Formula & Space group & Functional & Result \\
\hline
cubic ScGa$_3$Ag$_2$Ir & P$\bar{4}$3m & ML-r2SCAN meta-GGA & mass density 9.3 g/cm3 \\
orthorhombic KBa$_2$NpO$_5$ & Immm & ML-r²SCAN shifted to the HSE06 gap & direct optical absorption onset E$_{onset}$ at 10 μm⁻¹ 5.06 eV \\
tetragonal CaCe$_2$AlTl$_2$Ag$_2$S$_8$ & P4$_2$/mmc & ML-r²SCAN+rVV10 shifted to the HSE06 gap & n at 589 nm 2.74 \\
tetragonal Ba$_2$BeCo$_2$GeS$_5$ & P4/mmm & ML-HSE06 hybrid DFT & magnetic moment per atom 0.000 Bohr magnetons per atom \\
monoclinic Cd$_2$Ge$_2$As$_3$P & C2 & ML-r2SCAN meta-GGA & maximum e$_{31}$,f 0.147 C/m2 \\
rhombohedral CaScS$_2$ & R$\bar{3}$m & ML-r2SCAN meta-GGA & ⟨ε$_2$^inter⟩ (800–2500 nm) 2.7 \\
HfTi6Al5 & C2/m & ML-r2SCAN meta-GGA & total DOS at the Fermi energy calculated with SOC 0.75 per eV per atom \\
P63/mmc Hf(0001) on Pm-3m Er3AlN(111) & - & ML-r²SCAN+rVV10 & contact potential V$_c$ 0.22 eV \\